Surrogate-model predictions

surrogate HSE06 gives nickel at an interstitial site paired with a sulfur substitutional on oxygen in monoclinic HfO2 (P2_1/c) a binding energy Eb for Fermi level at the host's own trapped hole's level (positive = bound) of -3.66 eV.

surrogate HSE06 gives an oxygen substitutional on nitrogen paired with a silver substitutional on gallium in wurtzite GaN (P6_3mc) a binding energy Eb for Ag_Ga^{-} + O_N^{+} -> (Ag_Ga–O_N)^{0} (positive = bound) of 1.18 eV.

ML-estimated HSE06 predicts that gallium at a substitutional site paired with gold at a substitutional site in diamond-cubic Ge has a binding energy Eb for neutral defects (positive = bound) of 0.51 eV.

ML-estimated HSE06 predicts that cobalt at an interstitial site paired with a nitrogen substitutional on oxygen in alpha-Al2O3 (R-3c) has a binding energy Eb for N_O^{0} + Co_i^{2+} -> (N_O–Co_i)^{2+} (positive = bound) of 1.14 eV.

estimated HSE06 gives iron at an interstitial site paired with an arsenic substitutional on nitrogen in wurtzite AlN a binding energy Eb for EF at midgap (positive = bound) of 0.34 eV.

ML-HSE06 gives silicon-vacancy-assisted migration of silicon-site nitrogen in SiC (P6_3mc) (4H, +2 charge state) a migration barrier of 7.39 eV.

surrogate HSE06 predicts that a phosphorus substitutional on indium paired with a carbon substitutional on indium in c-In2O3 has a binding energy Eb for C_In^{+} + P_In^{0} -> (C_In–P_In)^{+} (positive = bound) of 1.58 eV.

ML-predicted HSE06 gives Be on In's site next to Na on In's site in CuAu-I ordered InGaAs2 (P-4m2) (an ordered alloy) a binding energy Eb for Be_In^{-} + Na_In^{-} -> (Be_In–Na_In)^{2-} (positive = bound) of -0.01 eV.

estimated HSE06 gives iron at an interstitial site paired with tungsten at a substitutional site in diamond cubic Si (Fd-3m) a binding energy Eb for W_Si^{+} + Fe_i^{+} -> (W_Si–Fe_i)^{2+} (positive = bound) of 0.24 eV.